PdAlTe2 (R3m)
functional: ML-r2SCAN+rVV10
plasma frequency ω_p: 3.56 eV